# Output of a DFT surrogate for possibly hypothetical materials

Q: What does ML-DFT (r2SCAN) give for La4Cu2SbP3F4 (I4/mmm) (at 300 K)?
A: The lattice contribution to the thermal diffusivity is 1.71 mm²/s.